Estimated by a model fitted to DFT

surrogate HSE06 gives the Te-on-S substitution adjacent to the Be_Mo substitutional defect in molybdenite (MoS2) (P63/mmc) (remark: shallow levels aren't counted) a position of the 0/-1 level above the VBM of 0.48 eV.

ML-HSE06 gives the Ga_Si-W_Si pair in sinoite (Si2N2O) an equilibrium binding energy at the conduction band's bottom of -1.13 eV.

ML-estimated HSE06 gives the K interstitial next to the In_Ga substitutional defect in beta-Ga2O3 (C2/m) a binding energy at E_F = mid-gap of 0.06 eV.

estimated HSE06 predicts that Te on O moving with a neighbouring V_O [0] in wurtzite BeO has a long-range migration barrier of 5.94 eV.

ML-estimated HSE06 predicts that a complex of the Te vacancy and a Na atom at an interstitial site in zinc-blende ZnTe has a binding energy of the pair in charge state +3 of -0.53 eV.

surrogate HSE06 gives the C-on-Hf substitution immediately neighbouring W occupying one Hf site in monoclinic HfO2 a binding energy (positive if they attract) (between neutral defects) of 0.55 eV.

surrogate HSE06 predicts that a nearest-neighbor pair of La in place of one Hf atom and Ca on the Zr site in Hf0.5Zr0.5O2 in hafnia's polar orthorhombic form, with Hf and Zr in alternate (001) planes (remark: shallow levels aren't counted) has a 0/-1 level relative to the VBM of 0.93 eV.

ML-r2SCAN predicts that P migration by the vacancy mechanism in Ru (P63/mmc) (hcp, on Ru's site, paired with a vacancy of Ru) has a kinetic barrier to long-range diffusion of 1.79 eV.

estimated HSE06 gives the O_N-Fe_i pair in c-BN (remark: shallow levels aren't counted) a distance of the +2/+1 level below the conduction band of 3.2 eV.

surrogate r2SCAN gives the interstitial Bi atom in charge state +5 in YOF (R-3m) (rhombohedral) a hopping barrier for long-range diffusion of 2.85 eV.

ML-predicted HSE06 predicts that a C vacancy beside a Ge_C substitution in C (Fd-3m) (remark: shallow levels aren't counted) has a E(-1/-2) − E_VBM of 3.04 eV.

ML-estimated HSE06 predicts that a vacancy of Zr next to a vacancy of Zr in monoclinic ZrO2 (remark: shallow levels aren't counted) has a position of the -2/-3 level above the VBM of 2.15 eV.

surrogate HSE06 gives one W atom in place of a host Al atom immediately neighbouring one Y atom in place of a host Al atom in α-Al2O3 (remark: shallow levels aren't counted) a location of ε(+3/+2) above the valence band edge of 2.5 eV.

surrogate HSE06 gives the Be_Zn-Na_Ga complex in InGaZnO4 (P2/m) (an ordered alloy) (remark: shallow levels aren't counted) a transition level above valence band (-1/-2) of 1.31 eV.

ML-predicted HSE06 gives the C_P substitutional defect as a nearest neighbour of the V_P defect in zinc-blende GaP a reaction energy gain for C_P(-1) + v_P(+3) → C_P–v_P(+2) of 1.11 eV.

estimated HSE06 predicts that Sn on Mg's site next to interstitial H in rock-salt MgO (remark: shallow levels aren't counted) has a location of ε(+3/+1) above the valence band edge of 3.42 eV.

ML-r2SCAN gives substitutional Bi on the C sublattice diffusing with a C vacancy in charge state +1 in SiC (4H) a migration barrier of 6.15 eV.

estimated HSE06 gives a single Fe atom replacing In immediately neighbouring an interstitial P atom in zinc-blende InP an energy gain upon Fe_In(0) + P_i(+1) → Fe_In–P_i(+1) of 1.08 eV.

ML-HSE06 predicts that an I atom occupying an O site next to a Cl interstitial in Cu2O (Pn-3m) (remark: shallow levels aren't counted) has a thermodynamic +1/0 level above the valence band of 0.32 eV.

surrogate r2SCAN gives interstitial zinc diffusion in ZrSiO4 (I41/amd) (zircon-type, charge 0) a migration enthalpy of 0.33 eV.

surrogate HSE06 predicts that the Na_i defect immediately neighbouring an empty Si lattice site in silicon has a neutral complex dissociation energy of 1.45 eV.

surrogate r2SCAN predicts that mobile interstitial Sb in charge state +3 in ZnS (F-43m) (zinc-blende) has a diffusion barrier of 1.23 eV.

ML-predicted HSE06 predicts that a complex of Cl replacing a N atom and the N vacancy in wurtzite AlN has a neutral complex dissociation energy of 2.34 eV.

ML-estimated r2SCAN predicts that Cr(i) with charge +2 in CdTe (zinc-blende) has a long-range migration barrier of 0.61 eV.